Wherever a method is named below, the value is a machine-learned estimate of what it would give, not a calculation or measurement. Some random noise has been added.

In ML-estimated HSE06, the pair binding energy associated with monolayer MoS$_2$ with phosphorus at a site normally held by Mo sitting right next to an added lithium atom on top of the layer (remark: all defects neutral) is 2.52 eV.
At the ML-estimated r²SCAN level, the energy of segregation (dopant at the optimal interface site minus dopant in the semiconductor) for Sc$_3$Si$_5$ on Si (001) with the Ni_i defect at the interface (remark: an idealized interface) is -2.4 eV.
[ML-estimated r²SCAN] The minimum segregation energy (interface minus semiconductor interior, at the most favourable site) for gallium at a site normally held by Ge located at the Ge (110)/YSi boundary (remark: an idealized interface) is about -0.4 eV.
At the ML-estimated r²SCAN level, the interfacial work of separation for N-terminated TaN (0001) (tungsten carbide structure) covered first with an amount of boron equivalent to 1.50 ML and then with Na (110) (remark: not checked against measurements) is about 1.3 J m-2.
If ML-estimated HSE06 is used for the complex formed by an interstitial tantalum atom and a sodium substitutional on germanium (Ta_i–Na_Ge) in zinc-blende Si0.5Ge0.5 (compositionally ordered alloy), the resulting binding energy (positive if they attract) (between neutral defects) is 2.67 eV.
Property: interfacial work of separation (both surfaces relaxed, impurity retained by the one that binds it more strongly); system: Ni (111)/WO$_3$ (010) (monoclinic tungsten trioxide type) with a sheet density of 9.9e14 carbon atoms per cm² between film and substrate (remark: this method failed a lab check: a work of adhesion's change between two substrates); ML-estimated r²SCAN+rVV10 value: about 0.6 J m-2.
With exchange and correlation described by ML-estimated r²SCAN+rVV10, the relaxed work of separation (impurity left on the energetically preferred surface) for Al-terminated Ti$_2$AlC (0001) (211 MAX type) coated with TiN (001), with an amount of fluorine equivalent to 0.55 ML at the boundary (remark: this method has passed no lab check, and failed one on pairs that react) is 1.5 J m-2.
The predicted interfacial dopant segregation energy for one hydrogen atom in an interstitial position at the interface of Al$_2$Si$_2$O$_7$ on Ge (001) (remark: an idealized interface; a learned potential made the glass), using ML-estimated r²SCAN, is -2.0 eV.
Note on the antimony-on-Si substitution located at the Si (001)/RhSb boundary (remark: an idealized interface): interfacial segregation energy with ML-estimated r²SCAN is about -0.8 eV.
Using ML-estimated r²SCAN, we find that the interfacial segregation energy for the Cr/SiGe (110) heterointerface hosting an extra palladium atom between lattice sites (remark: an idealized interface) is -2.0 eV.
ML-estimated r²SCAN puts the segregation energy (negative when the best interface site is more stable than a site inside the semiconductor) for interstitial carbon where Ni$_5$Ga$_3$ meets Si (001) (remark: an idealized interface) at -2.0 eV.
The ML-estimated r²SCAN number for the segregation energy (final minus initial energy as the dopant leaves the semiconductor interior for the best interface site) of the aluminum-on-Si substitution where HfRh$_3$ meets Si (111) (remark: an idealized interface) is -1.1 eV.
For reference, the ML-estimated r²SCAN work of separation after relaxation for the Pb (001)/TaSi$_2$ (10$\bar{1}$1) (C40 type) interface after the addition of a sheet density of 9.9e14 oxygen atoms per cm² (remark: not checked against measurements) is 0.04 J m-2.
